Estimated by a model fitted to DFT

ML-estimated r2SCAN+rVV10 predicts that Pb(111)/KHoS₂(0001) (remark: this method failed a lab check: work of separation) has an interface separation energy of 0.2 J/m^2.